Estimated by a model fitted to DFT

Crystal  Theory  Remark  Interfacial work of separation [J/m2]
monoclinic Ni3Sn4(001) deposited on trigonal Sb2Te(0001)  surrogate r2SCAN+rVV10  -  0.98
Be(0001) on top of anti-CdI2-structured Nb2C(01−11)  surrogate r2SCAN+rVV10  this method has passed no lab check, and failed one on pairs that react  3.62
orthorhombic PtSi(011) deposited on tetragonal K2PtCl4(201)  surrogate r2SCAN+rVV10  this method failed a lab check: work of separation  0.47
cubic Ni(110) deposited on cubic Pt(111)  surrogate r2SCAN+rVV10  -  4.54
P63/mmc Hf2S(0001) on Pnma LaYO3(100)  surrogate r2SCAN+rVV10  this method failed a lab check: work of separation  2.27
cubic CoSi(110) deposited on cubic GeTe(100)  surrogate r2SCAN+rVV10  this method failed a lab check: work of separation  1.14
Fm-3m Cu(111) on F-43m ScAuSn(100)  surrogate r2SCAN+rVV10  this method failed a lab check: work of separation  2.22
cubic PrMg(100) deposited on tetragonal Zr3Te(100)  surrogate r2SCAN+rVV10  -  2.13
hexagonal LaGa2(10-12) deposited on cubic BaSnO3(110)  surrogate r2SCAN+rVV10  this method failed a lab check: work of separation  2.28
tetragonal Hf3Ge2(111) deposited on rhombohedral RbErO2(0001)  surrogate r2SCAN+rVV10  this method failed a lab check: work of separation  0.38
cubic TiW(110) [bcc (110)] deposited on cubic ZrW2(110)  surrogate r2SCAN+rVV10  -  4.85
rhombohedral KNO3(11-20) deposited on orthorhombic BaCu2S2(001)  surrogate r2SCAN+rVV10  -  0.6